A fitted model's guesses for possibly hypothetical materials

crystal; functional; remark; interface separation energy [J m-2]
Bi(0001) on Sr-ended SrHfO3(010) (orthorhombic perovskite structure); ML-r²SCAN+rVV10; this method failed a lab check; 0.36
Ni(001)/Ta2B(101) (CuAl2 type) interface; ML-r²SCAN+rVV10; this method failed a lab check; 5.07
Cu3Au(111) on Ni2Si(210) (Co2Si structure); ML-r²SCAN+rVV10; this method failed a lab check; 3.16
W(110)/S-terminated Ti2SC(0001) (211 MAX type) interface; ML-r²SCAN+rVV10; this method failed a lab check; 3.16
Sb(0001) on AlN(10−10) (wurtzite structure); ML-r²SCAN+rVV10; this method failed a lab check; 0.64
Pt(111)/NaTaO3(001) (orthorhombic perovskite type) interface; ML-r²SCAN+rVV10; this method failed a lab check; 0.97
Cd(0001)/NaF(001) (rock salt type) interface; ML-r²SCAN+rVV10; this method failed a lab check; 0.30
CuZn(110)/InTaO4(010) (wolframite type) interface; ML-r²SCAN+rVV10; this method failed a lab check; 1.18
Zn(0001) on Mo2C(110) (ζ-Fe2N structure); ML-r²SCAN+rVV10; this method failed a lab check; 2.97
Sb(0001)/TiN(110) (rock salt type) interface; ML-r²SCAN+rVV10; this method failed a lab check; 1.30
Fe(110)/B-terminated MgB2(0001) (aluminium diboride type) interface; ML-r²SCAN+rVV10; this method failed a lab check; 5.71
Zn(0001)/W-terminated WC(0001) (tungsten carbide type) interface; ML-r²SCAN+rVV10; this method failed a lab check; 3.11
Rh(111)/ZrSi2(001) (C49 type) interface; ML-r²SCAN+rVV10; this method failed a lab check; 4.81
Cd(0001)/TiSi2(010) (C54 structure) interface; ML-r²SCAN+rVV10; this method failed a lab check; 1.40
CuAu(101)/N-terminated MoN(11−20) (δ-MoN type) interface; ML-r²SCAN+rVV10; this method failed a lab check; 1.29
Al(001)/MgF2(101) (rutile type) interface; ML-r²SCAN+rVV10; this method failed a lab check; 0.37
Ni(001)/IrSi(011) (MnP type) interface; ML-r²SCAN+rVV10; this method failed a lab check; 4.03
TiAl(101)/W2C(111) (ζ-Fe2N type) interface; ML-r²SCAN+rVV10; this method failed a lab check; 3.80
RuAl(110)/RuO2(100) (rutile type) interface; ML-r²SCAN+rVV10; this method failed a lab check; 3.03
Cd(0001) on GeO2(110) (rutile structure); ML-r²SCAN+rVV10; this method failed a lab check; 0.87
Pt(001)/MgSiN2(100) (β-NaFeO2 type) interface; ML-r²SCAN+rVV10; this method failed a lab check; 2.72
In(101) on TeO2(101) (paratellurite structure); ML-r²SCAN+rVV10; this method failed a lab check; 0.56
CuPd(110) on Ta-ended Ta2B(001) (CuAl2 structure); ML-r²SCAN+rVV10; this method failed a lab check; 4.78
Ag(111)/WC-terminated W2C(110) (ζ-Fe2N type) interface; ML-r²SCAN+rVV10; this method failed a lab check; 2.45
Pt(111) on SiO2(001) (α-cristobalite structure); ML-r²SCAN+rVV10; this method failed a lab check; 1.76
AgMg(110) on V-ended SrVO3(001) (cubic perovskite structure); ML-r²SCAN+rVV10; this method failed a lab check; 1.58
Ni(001) on ZrSi(210) (FeB structure); ML-r²SCAN+rVV10; this method failed a lab check; 4.08
Cu(001) on Si3N4(10−10) (β-silicon nitride structure); ML-r²SCAN+rVV10; this method failed a lab check; 2.07
CuAu(101) on BiOCl(001) (matlockite structure); ML-r²SCAN+rVV10; this method failed a lab check; 0.41
Ti(0001)/BeAl2O4(101) (olivine type) interface; ML-r²SCAN+rVV10; this method failed a lab check; 2.48
CoAl(110)/Pt-terminated PtCoO2(0001) (delafossite type) interface; ML-r²SCAN+rVV10; this method failed a lab check; 5.54
CuZn(110)/Sn-terminated Zr2SnC(0001) (211 MAX type) interface; ML-r²SCAN+rVV10; this method failed a lab check; 2.20